Machine-learning estimates, not calculations

Formula & Symmetry & Case & Method & Remark & Result \\
\hline
polar orthorhombic hafnia & Pca2_1 & Ni_i–Ti_Hf pair & estimated DFT-HSE06 & shallow levels aren't counted & E(3+/2+) - E_VBM 1.15 eV \\
hexagonal lanthana & - & V_O–Cu_La pair & surrogate DFT-HSE06 & shallow levels aren't counted & E(3-/4-) - E_VBM 5.11 eV \\
β-silicon nitride & P6_3/m & Li_i–Si_N pair & surrogate DFT-HSE06 & - & binding energy of the complex for Si_N^{•} + Li_i^{•} → (Si_N–Li_i)^{••} (positive if bound) -0.54 eV \\
α-quartz silicon dioxide & - & Y_Si–P_Si pair & ML-DFT-HSE06 & - & binding energy of the complex for n-type limit, EF = Ec (positive if bound) 0.35 eV \\
h-boron nitride & P6_3/mmc & Be_i–Ba_B pair & estimated DFT-HSE06 & - & binding energy of the complex for Ba_B′ + Be_i^{••} → (Ba_B–Be_i)^{•} (positive if bound) 4.45 eV \\
c-silicon & - & Ge_Si–As_Si pair & ML-DFT-HSE06 & - & binding energy of the complex for p-type limit, EF = Ev (positive if bound) -0.01 eV \\
sapphire (aluminum oxide) & - & K_Al–F_O pair & ML-predicted DFT-HSE06 & - & binding energy of the complex for F_O^{•} + K_Al′ → (F_O–K_Al)^{×} (positive if bound) 1.5 eV \\
3C-gallium(III) phosphide & - & Ta_Ga–Si_P pair & ML-DFT-HSE06 & shallow levels aren't counted & E_CBM - E(1+/0) 0.94 eV \\
4H-silicon carbide & P6_3mc & Y_Si–Cl_C pair & ML-DFT-HSE06 & - & binding energy of the complex for Cl_C^{•} + Y_Si′ → (Cl_C–Y_Si)^{×} (positive if bound) 1.47 eV \\
beta-gallium(III) oxide & - & N_O–Mn_Ga pair & surrogate DFT-HSE06 & - & binding energy of the complex for Mn_Ga^{•} + N_O^{×} → (Mn_Ga–N_O)^{•} (positive if bound) 0.31 eV \\
zinc-blende indium(III) phosphide & - & interstitial S diffusion, q = -2 & ML-estimated DFT-r2SCAN & - & migration barrier 1.15 eV \\
IGZO & P2/m & Te_O–Sc_Ga pair, alloy in an ordered configuration & ML-estimated DFT-HSE06 & - & binding energy of the complex for Sc_Ga^{×} + Te_O^{••••} + h⁺ → (Sc_Ga–Te_O)^{•••••} (positive if bound) 0.42 eV \\
baddeleyite (zirconium dioxide) & - & Ta_Zr–Sn_Zr pair & ML-predicted DFT-HSE06 & - & binding energy of the complex for Sn_Zr′′ + Ta_Zr^{•} → (Sn_Zr–Ta_Zr)′ (positive if bound) 0.47 eV \\
zinc-blende Si0.5Ge0.5 & - & Li_i–Sb_Si pair, alloy in an ordered configuration & ML-predicted DFT-HSE06 & - & binding energy of the complex for Sb_Si^{•} + Li_i^{•} → (Sb_Si–Li_i)^{••} (positive if bound) -0.28 eV \\
α-quartz germania & - & vacancy-mediated C diffusion on the O sublattice, q = -2 & estimated DFT-r2SCAN & - & migration barrier 3.43 eV \\
cubic yttria & Ia-3 & Fe_i–Be_i pair & ML-DFT-HSE06 & shallow levels aren't counted & E(2+/0) - E_VBM 4.32 eV \\